Surrogate-model predictions

| compound | symmetry | system | theory | remark | result |
|---|---|---|---|---|---|
| wurtzite AlN | - | Mn replacing an Al atom next to an extra, interstitial Na atom | surrogate HSE06 | shallow levels aren't counted | thermodynamic +1/0 level above the valence band 1.71 eV |
| cubic CdTe | - | O atom occupying a Te site next to Re on the Cd site | ML-HSE06 | shallow levels aren't counted | transition level above valence band (0/-1) 1.49 eV |
| quartz-type GeO2 | - | complex of a K_Ge substitution and a hydrogen atom at an interstitial site | estimated HSE06 | shallow levels aren't counted | E(+2/+1) − E_VBM 0.73 eV |
| α-quartz SiO2 | - | O on Si's site next to interstitial Li | ML-predicted HSE06 | shallow levels aren't counted | transition level above valence band (+2/+1) 0.73 eV |
| silicon | - | extra Li atom between lattice sites with interstitial Co as its nearest neighbour | ML-estimated HSE06 | shallow levels aren't counted | position of the +1/0 level above the VBM 1 eV |
| HfZrO4 | Pc | complex of a strontium atom occupying a zirconium site and substitutional tantalum on the hafnium sublattice, an ordered alloy | estimated HSE06 | shallow levels aren't counted | -2/-3 level relative to the VBM 5.3 eV |
| 3C-SiC | F-43m | Cl_C-H_i pair | ML-estimated HSE06 | shallow levels aren't counted | +1/0 thermodynamic level (from VBM) 2.19 eV |
| cuprite Cu2O | - | one F atom in an interstitial position paired with one C atom in place of a host Cu atom at nearest-neighbour distance | ML-HSE06 | shallow levels aren't counted | (0/-1) level measured from the valence band maximum 2 eV |
| monoclinic HfO2 | - | nearest-neighbor pair of N on the O site and a Cd_Hf substitution | ML-estimated HSE06 | shallow levels aren't counted | transition level above valence band (+5/+4) 0.22 eV |
| hexagonal La2O3 | - | Zr-on-La substitution immediately neighbouring an interstitial Mn atom | ML-HSE06 | shallow levels aren't counted | +1/0 level relative to the VBM 4.11 eV |
| ceria (CeO2) | - | C at a site normally held by Ce paired with one Sb atom in place of a host Ce atom at nearest-neighbour distance | ML-HSE06 | shallow levels aren't counted | ε(-1/-3) above the valence band maximum 3.09 eV |
| rutile TiO2 | - | complex of Be occupying one Ti site and the Ga-on-Ti substitution at nearest-neighbour separation | ML-predicted HSE06 | shallow levels aren't counted | transition level above valence band (-1/-3) 0.85 eV |
| h-BN | P63/mmc | Mg on B's site next to interstitial Fe | surrogate HSE06 | shallow levels aren't counted | +1/0 thermodynamic level (from VBM) 2.32 eV |
| antiferrodistortive SrTiO3 | - | Ge on Sr's site next to Nb on Ti's site | ML-estimated HSE06 | shallow levels aren't counted | (+1/-1) level measured from the valence band maximum 3.29 eV |
| monoclinic ZrO2 | - | niobium at a zirconium site paired with interstitial lithium | estimated HSE06 | shallow levels aren't counted | +1/0 thermodynamic level (from VBM) 4.12 eV |
| cubic GaP | - | carbon interstitial paired with interstitial nitrogen | ML-predicted HSE06 | shallow levels aren't counted | +1/0 ionization level above the VBM 0.95 eV |
| HfSiO4 | I41/amd | Fe on the Si site next to Ga substituting for Hf | ML-estimated HSE06 | shallow levels aren't counted | (0/-1) level measured from the valence band maximum 1.53 eV |
| rutile SnO2 | P42/mnm | Na at a site normally held by Sn adjacent to Zn at a site normally held by Sn | surrogate HSE06 | shallow levels aren't counted | -3/-4 level relative to the VBM 2.33 eV |
| β-Si3N4 | P63/m | As on N's site next to interstitial vanadium (V, which isn't a vacancy) | ML-HSE06 hybrid DFT | shallow levels aren't counted | charge-state transition level (+3/+2) referenced to the VBM 0.21 eV |
| wurtzite gallium mononitride | P6₃mc, #186 | iron dopant on a gallium site adjacent to vanadium at an interstitial site | ML-predicted DFT-HSE06 | shallow levels aren't counted | (+/2+) charge transition level above the VBM 1.88 eV |
| β-Ga2O3 | - | Br on O's site next to a vacancy of Ga | ML-estimated HSE06 | shallow levels aren't counted | 0/-1 ionization level above the VBM 2.01 eV |
| bixbyite In2O3 | Ia-3 | complex of a Te atom occupying an O site and the In vacancy | ML-estimated HSE06 | shallow levels aren't counted | +1/0 ionization level above the VBM 2.33 eV |
| cubic ZnS | - | C_i-Na_i complex | ML-estimated HSE06 | shallow levels aren't counted | ε(+1/0) referenced to the valence band edge 1.97 eV |
| orthorhombic Si2N2O | - | S on the O sublattice immediately neighbouring the Sr_Si substitutional defect | ML-predicted HSE06 | shallow levels aren't counted | ε(+2/+1) − E_V 1.08 eV |
| rhombohedral LaAlO3 | R-3c | Si on La's site next to interstitial vanadium (V, which isn't a vacancy) | ML-predicted HSE06 | shallow levels aren't counted | (4+/3+) thermodynamic transition level above the valence band edge 2.37 eV |
| sapphire (Al2O3) | - | substitutional Sc on the Al sublattice next to Zn at an Al site | ML-predicted HSE06 | shallow levels aren't counted | transition level above valence band (0/-1) 1.1 eV |
| CuAu-I ordered InGaAs2 | - | lithium atom occupying an indium site paired with a Zn_Ga substitution, an ordered alloy | ML-estimated HSE06 | shallow levels aren't counted | location of ε(-1/-2) above the valence band edge 0.31 eV |
| cubic Y2O3 | - | As on O's site next to interstitial Cu | ML-HSE06 | shallow levels aren't counted | energy of the 0/-2 transition above the valence band top 5.07 eV |
| ZrSiO4 | I41/amd | P substituting for Si next to Sn in place of one Zr atom | ML-estimated HSE06 | shallow levels aren't counted | -1/-3 level relative to the VBM 5.98 eV |